Crystal; Theory; Remark; Conduction band offset Ec(second layer) − Ec(first layer) [eV]
InAs/Al0.625Ga0.375As0.3125Sb0.6875 heterojunction grown on InP(110); ML-HSE06 with spin–orbit coupling; this method failed a lab check; 1.00
InAs1−xPx (x = 0.4375)/ZnxMg1−xSe (x = 0.125) heterojunction grown on InP(110); ML-HSE06 with spin–orbit coupling; this method failed a lab check; 0.86
AlAs/InAs0.9375P0.0625 on GaSb(001); ML-HSE06 with spin–orbit coupling; this method failed a lab check; -0.77
In0.4375Ga0.5625As0.0625P0.9375/In0.8125Al0.125Ga0.0625P heterojunction grown on Al0.9375Ga0.0625As(001); ML-HSE06 with spin–orbit coupling; this method failed a lab check; -0.13
Al0.4375Ga0.5625As/Si0.84375Ge0.15625 on In0.25Ga0.75P(001); ML-HSE06 with spin–orbit coupling; this method failed a lab check; -0.63
Al0.4375Ga0.5625As/GaAs0.5P0.5 on GaAs(001); ML-HSE06 with spin–orbit coupling; this method failed a lab check; -0.09
Al0.625Ga0.375As0.6875P0.3125/In0.5625Al0.4375As0.1875P0.8125 heterojunction grown on Si0.75Ge0.25(001); ML-HSE06 with spin–orbit coupling; this method failed a lab check; 0.02
GaP1−xSbx (x = 0.6875)/In0.0625Al0.75Ga0.1875Sb heterojunction grown on Si0.75Ge0.25(001); ML-HSE06 with spin–orbit coupling; this method failed a lab check; -0.26
In0.25Al0.5625Ga0.1875As0.0625P0.9375/Al0.125Ga0.875As0.625P0.375 heterojunction grown on InP(001); ML-HSE06 with spin–orbit coupling; this method failed a lab check; 0.00
InxGa1−xAs (x = 0.1875)/In0.125Al0.875As0.125P0.875 heterojunction grown on AlAs0.4375P0.5625(001); ML-HSE06 with spin–orbit coupling; this method failed a lab check; -0.06
In0.0625Ga0.9375N/Al0.25Ga0.75N on GaN(10−10); ML-HSE06 with spin–orbit coupling; this method failed a lab check; 0.39
InP/Al0.5Ga0.5As0.0625Sb0.9375 heterojunction grown on GaSb(001); ML-HSE06 with spin–orbit coupling; this method failed a lab check; 0.85